Approximate values from a learned model.

When Tl2Mn(H2P2O7)2·2H2O in P-1 is calculated with ML-r²SCAN+U, the predicted bandgap energy is 4.13 eV.
When Rb2BaPa2O7 in I4/mmm is calculated with ML-r2SCAN, the predicted bandgap energy is 3.48 eV.
We ran ML-r2SCAN on CaAl3Ni2Ag4 in F-43m and found that its predicted bandgap energy is 0.00 eV.
When AgS2 in Pnma is calculated with ML-r²SCAN+rVV10, the predicted bandgap energy is 0.00 eV.
When KFe3Ga4 in Pm-3n is calculated with ML-r2SCAN, the predicted bandgap energy is 0.00 eV.
When Hf5V12Sb6As3C7 in R3 is calculated with ML-r2SCAN, the predicted bandgap energy is 0.00 eV.
When LaCu3Al2 in Pnma is calculated with ML-r2SCAN, the predicted bandgap energy is 0.00 eV.
When Na2BeSiTe4 in Pc is calculated with ML-r²SCAN+rVV10, the predicted bandgap energy is 1.86 eV.
We ran ML-r2SCAN on ZnCrSnPd3S5 in Ima2 and found that its predicted bandgap energy is 0.00 eV.
We ran ML-r2SCAN on Y18Co3Te10Se5 in Cmmm and found that its predicted bandgap energy is 0.00 eV.
We ran ML-r2SCAN on Fe15Cu5Ag9 in Cmmm and found that its predicted bandgap energy is 0.00 eV.
When Ti4Au4N3 in P4/mmm is calculated with ML-r2SCAN, the predicted bandgap energy is 0.00 eV.